Q: What does ML-r2SCAN give for the (010) surface of Ca3TeSe2 [Cc]?
A: The ionization energy is 5.3 eV.

Task: estimate the ML-r2SCAN result for Ca3FeCoPd2Zn [P4mm].
Answer: K_0 59 GPa